# Estimates from a network trained on simulations

When Ca8Mg3Sn11Sr6Te28 (space group P-1) is calculated with ML-r²SCAN+rVV10, the isochoric specific heat at 298 K is 0.233 J/(g K).
When CuHfNbPd (space group P4mm) is calculated with ML-DFT (r2SCAN), the interband ε2 (2 eV) is 24.9.
When NbAs(001) on Ti5Si4(001) is calculated with ML-r²SCAN+rVV10, the contact potential is 0.12 eV.
We ran ML-r²SCAN+rVV10 on Ag3Cs3P2 (space group R-3m) (at 300 kelvin) and found that its four phonon percent of heat carrying phonons scattering is 19.6.
We ran ML-r²SCAN+rVV10 on Cmcm Hf3AlN(001) on P21/m Y2S3(10-1) and found that its interface dipole is 0.09 eV.
When BaBi2Te4S2O18 (space group P1) is calculated with ML-r²SCANh, the estimated least direct gap is 4.65 eV.
When a (101)-oriented surface of Tl2CrO4 (thallous chromate) (space group Pnma) is calculated with ML-DFT (r2SCAN), the tensile surface stress averaged over directions is 0.18 N/m.
We ran ML-DFT (r2SCAN) on Mg2URh2 (space group Cmmm) and found that its absorption of a small sphere in water (700 to 1350 nm) is 4.78 μm²/μm³.
When In3Pd2Y3 (space group P-62m) is calculated with ML-DFT (r2SCAN), the colour CIELAB (L*) is 78.1.
When AlGaTa (space group P-62m) is calculated with ML-DFT (r2SCAN), the interband ε2 (1.5 eV) is 25.0.
We ran ML-HSE06+SOC on the In0.625Ga0.375As/InP interface, strained to InAs (001) and found that its estimated first layer's gap is 0.275 eV.
When KSrAs (space group P4/nmm) is calculated with ML-r²SCAN+rVV10 shifted to the HSE06 gap, the refractive index at 589 nm (across c) is 2.87.